Surrogate-model predictions

1. film of Ti3AlN(100) on Zr3Te(100): ML-predicted r2SCAN+rVV10 work per unit area to separate the interface into two free surfaces 3 J/m2
2. film of Fe2B(101) on Mo2N(100): ML-predicted r2SCAN+rVV10 work per unit area to separate the interface into two free surfaces 3.8 J/m2
3. film of TbAs(100) on Zr3AlN(001): ML-predicted r2SCAN+rVV10 work per unit area to separate the interface into two free surfaces 2 J/m2
4. film of SnO2(110) on hexagonal CdSe(10-10): ML-predicted r2SCAN+rVV10 work per unit area to separate the interface into two free surfaces 1 J/m2
5. film of Mg2Si(110) on MgH2(110): ML-predicted r2SCAN+rVV10 work per unit area to separate the interface into two free surfaces 1.1 J/m2
6. film of CuAu(110) on HfSiO4(101): ML-predicted r2SCAN+rVV10 (remark: this method failed a lab check: work of separation) work per unit area to separate the interface into two free surfaces 1.2 J/m2
7. Pm-3m ScAl3(111) on Pm-3m PrB6(111): ML-predicted r2SCAN+rVV10 work per unit area to separate the interface into two free surfaces 2.8 J/m2
8. film of KHoS2(10-14) on K2O(111): ML-predicted r2SCAN+rVV10 work per unit area to separate the interface into two free surfaces 0.6 J/m2
9. film of Ca3BiN(110) on KMgH3(110): ML-predicted r2SCAN+rVV10 work per unit area to separate the interface into two free surfaces 0.7 J/m2
10. film of Cr2AlC(0001) on LiF(100): ML-predicted r2SCAN+rVV10 (remark: this method failed a lab check: work of separation) work per unit area to separate the interface into two free surfaces 0.4 J/m2
11. film of TiSb2(112) on ZnF2(101): ML-predicted r2SCAN+rVV10 (remark: this method failed a lab check: work of separation) work per unit area to separate the interface into two free surfaces 1.2 J/m2
12. film of TaMoN(001) on LaSb(100): ML-predicted r2SCAN+rVV10 work per unit area to separate the interface into two free surfaces 1.2 J/m2